amorphous Ge58Ta42 oxide
functional: ML-r2SCAN with HSE06's shift
remark: a learned potential made the glass; this method failed a lab check
estimated Eg (Tauc): 5.01 eV

amorphous Zr47Mo36B17 oxide
functional: ML-r2SCAN with HSE06's shift
remark: a learned potential made the glass; this method failed a lab check
estimated Eg (Tauc): 4.10 eV

amorphous Co6Sb33Se15S46
functional: ML-r2SCAN with HSE06's shift
remark: a learned potential made the glass; this method failed a lab check
estimated Eg (Tauc): 1.60 eV

amorphous Ge29Si13S49Te9
functional: ML-r2SCAN with HSE06's shift
remark: a learned potential made the glass; this method failed a lab check
estimated Eg (Tauc): 1.37 eV

amorphous W24Si45Se31
functional: ML-r2SCAN with HSE06's shift
remark: a learned potential made the glass; this method failed a lab check
estimated Eg (Tauc): 1.84 eV

amorphous Si0.79B0.21O0.758N0.758
functional: ML-r2SCAN with HSE06's shift
remark: a learned potential made the glass; this method failed a lab check
estimated Eg (Tauc): 5.05 eV

amorphous 42.3Al2O3·46.2SiO2·11.5B2O3
functional: ML-r2SCAN with HSE06's shift
remark: a learned potential made the glass; this method failed a lab check
estimated Eg (Tauc): 6.32 eV

amorphous 44.1Al2O3·25.4Ta2O5·30.5HfO2
functional: ML-r2SCAN with HSE06's shift
remark: a learned potential made the glass; this method failed a lab check
estimated Eg (Tauc): 4.98 eV

amorphous 36.1Bi2O3·63.9SiO2
functional: ML-r2SCAN with HSE06's shift
remark: a learned potential made the glass; this method failed a lab check
estimated Eg (Tauc): 4.00 eV

amorphous Si64Se31S5
functional: ML-r2SCAN with HSE06's shift
remark: a learned potential made the glass; this method failed a lab check
estimated Eg (Tauc): 1.65 eV

amorphous (SiO2)0.55(TiO2)0.45
functional: ML-r2SCAN with HSE06's shift
remark: a learned potential made the glass; this method failed a lab check
estimated Eg (Tauc): 4.59 eV

amorphous Al0.7Mg0.3O0.527N0.549
functional: ML-r2SCAN with HSE06's shift
remark: a learned potential made the glass; this method failed a lab check
estimated Eg (Tauc): 3.77 eV

amorphous Si52Al27Ti21 oxide
functional: ML-r2SCAN with HSE06's shift
remark: a learned potential made the glass; this method failed a lab check
estimated Eg (Tauc): 4.55 eV

amorphous Hf55Ti26Zr19 oxide
functional: ML-r2SCAN with HSE06's shift
remark: a learned potential made the glass; this method failed a lab check
estimated Eg (Tauc): 4.34 eV

amorphous 66.3MgO·25ZnO·8.7Al2O3
functional: ML-r2SCAN with HSE06's shift
remark: a learned potential made the glass; this method failed a lab check
estimated Eg (Tauc): 3.59 eV

amorphous 72.1HfO2·9.3La2O3·18.6TiO2
functional: ML-r2SCAN with HSE06's shift
remark: a learned potential made the glass; this method failed a lab check
estimated Eg (Tauc): 4.46 eV

amorphous Mo66Bi27Ti7 oxide
functional: ML-r2SCAN with HSE06's shift
remark: a learned potential made the glass; this method failed a lab check
estimated Eg (Tauc): 3.84 eV

amorphous Ge23Te10Se67
functional: ML-r2SCAN with HSE06's shift
remark: a learned potential made the glass; this method failed a lab check
estimated Eg (Tauc): 1.52 eV

amorphous 64Ga2O3·32Nb2O5·4Al2O3
functional: ML-r2SCAN with HSE06's shift
remark: a learned potential made the glass; this method failed a lab check
estimated Eg (Tauc): 4.40 eV

amorphous In52Sb26W22 oxide
functional: ML-r2SCAN with HSE06's shift
remark: a learned potential made the glass; this method failed a lab check
estimated Eg (Tauc): 3.46 eV

amorphous 85.7SiO2·10.9Al2O3·3.4P2O5
functional: ML-r2SCAN with HSE06's shift
remark: a learned potential made the glass; this method failed a lab check
estimated Eg (Tauc): 7.14 eV

amorphous Nb61Sn23Ge16
functional: ML-r2SCAN with HSE06's shift
remark: a learned potential made the glass; this method failed a lab check
estimated Eg (Tauc): 2.52 eV

amorphous 60SiO2·20.6P2O5·15TiO2·4.4B2O3
functional: ML-r2SCAN with HSE06's shift
remark: a learned potential made the glass; this method failed a lab check
estimated Eg (Tauc): 4.55 eV

amorphous 57Ga2O3·25La2O3·18Ta2O5
functional: ML-r2SCAN with HSE06's shift
remark: a learned potential made the glass; this method failed a lab check
estimated Eg (Tauc): 4.78 eV

amorphous 46Ta2O5·54SiO2
functional: ML-r2SCAN with HSE06's shift
remark: a learned potential made the glass; this method failed a lab check
estimated Eg (Tauc): 4.95 eV

amorphous Zn15Sb9Se51S25
functional: ML-r2SCAN with HSE06's shift
remark: a learned potential made the glass; this method failed a lab check
estimated Eg (Tauc): 1.40 eV

amorphous (La2O3)0.41(Al2O3)0.32(Y2O3)0.27
functional: ML-r2SCAN with HSE06's shift
remark: a learned potential made the glass; this method failed a lab check
estimated Eg (Tauc): 5.47 eV

amorphous 53.9HfO2·42.5SiO2·3.6B2O3
functional: ML-r2SCAN with HSE06's shift
remark: a learned potential made the glass; this method failed a lab check
estimated Eg (Tauc): 5.91 eV

amorphous Ge27Sb15Se58
functional: ML-r2SCAN with HSE06's shift
remark: a learned potential made the glass; this method failed a lab check
estimated Eg (Tauc): 1.29 eV

amorphous 54.2MgO·32.8BaO·13Bi2O3
functional: ML-r2SCAN with HSE06's shift
remark: a learned potential made the glass; this method failed a lab check
estimated Eg (Tauc): 3.31 eV

amorphous 61Ga2O3·34P2O5·5Y2O3
functional: ML-r2SCAN with HSE06's shift
remark: a learned potential made the glass; this method failed a lab check
estimated Eg (Tauc): 4.90 eV

amorphous 45.5Al2O3·19.8Y2O3·34.7HfO2
functional: ML-r2SCAN with HSE06's shift
remark: a learned potential made the glass; this method failed a lab check
estimated Eg (Tauc): 5.83 eV